Surrogate-model predictions

1. InGaZnO4 (P2/m), nearest-neighbor pair of a vacant Ga site and Be in place of one Zn atom, an ordered alloy: ML-estimated HSE06 fixed-charge binding energy (q = +2) 0.83 eV
2. ferroelectric orthorhombic HfO2, N_O-Re_Hf complex: ML-predicted HSE06 (remark: shallow levels aren't counted) -5/-6 charge-state transition energy above the VBM 5.86 eV
3. SiC (F-43m), Re migration by the vacancy mechanism, 3C, on Si's site, paired with a vacancy of Si, charge +1: ML-predicted HSE06 migration barrier 5.24 eV
4. wurtzite GaN (P63mc), F on N's site next to S on N's site: surrogate HSE06 binding energy at E_F = mid-gap -0.79 eV
5. diamond-cubic Ge, 1NN complex of the P_Ge substitutional defect with an extra Na atom between lattice sites: ML-predicted HSE06 binding energy, neutral complex from neutral partners 0.09 eV
6. HfZrO4 (Pc), In on Zr's site next to Ta on Hf's site, an ordered alloy: ML-estimated HSE06 (remark: shallow levels aren't counted) -1/-2 ionization level above the VBM 5.21 eV
7. rutile TiO2, complex of a copper atom occupying a titanium site and a N_O substitution: ML-estimated HSE06 fixed-charge binding energy for Cu_Ti(-2) + N_O(+4) → Cu_Ti–N_O(+2) 1.59 eV
8. cubic Sc2O3, Ca_Sc substitutional defect in the first coordination shell of the P_Sc substitutional defect: estimated HSE06 association energy for Ca_Sc(0) + P_Sc(+2) → Ca_Sc–P_Sc(+2) 0.67 eV
9. α-quartz SiO2, nearest-neighbor pair of a Li atom at an interstitial site and a K_Si substitution: surrogate HSE06 (remark: shallow levels aren't counted) -1/-2 thermodynamic level below the CBM 4.18 eV
10. bixbyite In2O3 (Ia-3), B_In-Na_In complex: ML-HSE06 pair binding energy for a Fermi level at mid-gap 0.64 eV
11. β-Ga2O3 (C2/m), complex of substitutional Cl on the O sublattice and an extra, interstitial Fe atom: estimated HSE06 binding energy (positive if they attract) (Cl_O(+1) + Fe_i(+1) → Cl_O–Fe_i(+2)) -0.53 eV
12. bulk 2H-WSe2, As atom at an interstitial site, q = 0: surrogate r2SCAN activation energy for migration 0.89 eV